Surrogate-model predictions

Calculations on C2/m Gd3BiO3(100) on Fm-3m NaBr(100) with ML-r2SCAN+rVV10 yield an ideal work of separation (W_sep) of 0.35 J/m^2.
Calculations on a film of Pd(001) on B-terminated ScB2(11−21) with ML-r2SCAN+rVV10 (remark: this method has passed no lab check, and failed one on pairs that react) yield a separation work of 4.27 J/m^2.
With ML-r2SCAN+rVV10, we obtain for WC(10-10) [P-6m2] on Bi2Ir2O7(100) [Fd-3m] an ideal work of separation (W_sep) of 1.65 J/m^2.
With ML-r2SCAN+rVV10, we obtain for P-3m1 Ag2F(10-10) on R-3m CsICl2(11-20) (remark: this method failed a lab check: work of separation) an ideal work of separation (W_sep) of 0.41 J/m^2.
With ML-r2SCAN+rVV10, we obtain for Ni(111) [Fm-3m] on InGaAs2(100) [P-4m2] [zincblende (110)] (remark: this method failed a lab check: work of separation) an ideal work of separation (W_sep) of 2.2 J/m^2.
With ML-r2SCAN+rVV10, we obtain for ZrB2(0001) [P6/mmm] on Ca2Pt3O8(0001) [R-3m] (remark: this method failed a lab check: work of separation) an ideal work of separation (W_sep) of 7.56 J/m^2.
With ML-r2SCAN+rVV10, we obtain for Hf3AlN(021) [Cmcm] on ScAlCO(10-11) [R-3m] (remark: this method failed a lab check: work of separation) an ideal work of separation (W_sep) of 2.85 J/m^2.
With ML-r2SCAN+rVV10, we obtain for Mn2Au(001) [I4/mmm] on TaN(11-20) [P-62m] an ideal work of separation (W_sep) of 2.95 J/m^2.